yeah Ca2ZnNiO4 has an ML-estimated dielectric constant ε_∞ of 5.2